Approximate values from a learned model for known or invented materials.

| Crystal | Symmetry | Method | Result |
|---|---|---|---|
| ScV2O4 | I41/amd | ML-r²SCAN+U | plasma frequency 1.20 eV |
| Cu5NiPr8Pt10S32 | C2/m, no. 12 | ML-r2SCAN meta-GGA | plasma frequency 0.96 eV |
| AgAuGe6Os | R-3m, no. 166 | ML-r²SCAN+rVV10 | plasma frequency 3.70 eV |
| AuGaRhZn | Pmmm, no. 47 | ML-r2SCAN meta-GGA | plasma frequency 6.40 eV |
| Si3As2Se3 | R-3m | ML-r²SCAN+rVV10 | plasma frequency 2.05 eV |
| CrIr4Ti5 | P2, no. 3 | ML-r2SCAN meta-GGA | plasma frequency 3.29 eV |
| CGe5Ti6 | C2/m, no. 12 | ML-r2SCAN meta-GGA | Drude plasma frequency calculated with r2SCAN 2.74 eV |
| Sr2Zn4SiIrO | Cm | ML-r2SCAN meta-GGA | plasma frequency 3.38 eV |
| AlPd2Sc2 | Cmc2_1, no. 36 | ML-r2SCAN meta-GGA | plasma frequency 3.24 eV |
| La4PdSn3 | Pmm2, no. 25 | ML-r2SCAN meta-GGA | plasma frequency 2.16 eV |
| Al2Pt2RhSr | R-3m, no. 166 | ML-r2SCAN meta-GGA | plasma frequency 4.62 eV |
| Eu3Pt2 | R-3, no. 148 | ML-r2SCAN meta-GGA | plasma frequency 1.72 eV |
| Al9Mg2Sr | R-3m, no. 166 | ML-r2SCAN meta-GGA | plasma frequency 5.76 eV |
| Ca3Ta2Ti7 | R-3m, no. 166 | ML-r2SCAN meta-GGA | plasma frequency 1.87 eV |
| Ag2GaS4Sn | I-42m, no. 121 | ML-r²SCAN+rVV10 | plasma frequency 2.01 eV |
| Ca12GeLa4Pt11 | C2/m, no. 12 | ML-r2SCAN meta-GGA | plasma frequency 2.00 eV |
| Ag5Au2CuGe2Rh | P2/m, no. 10 | ML-r2SCAN meta-GGA | plasma frequency 5.28 eV |
| Ir3NiO13Ti3 | Fmm2, no. 42 | ML-r²SCAN+U | plasma frequency 1.12 eV |
| AuGa4GeScSn7 | Cm, no. 8 | ML-r2SCAN meta-GGA | plasma frequency 3.81 eV |
| Mn2IrPt9 | C2/m | ML-r2SCAN meta-GGA | plasma frequency 3.59 eV |
| Au3Ni2Y | Pc, no. 7 | ML-r2SCAN meta-GGA | plasma frequency 3.25 eV |
| MgSSc2 | R-3m, no. 166 | ML-r2SCAN meta-GGA | plasma frequency 3.20 eV |
| Fe4Ni2Pt | P4/mmm | ML-r2SCAN meta-GGA | plasma frequency 6.14 eV |
| BaY3Zn6In16Sn2 | P-43m | ML-r2SCAN meta-GGA | plasma frequency 3.76 eV |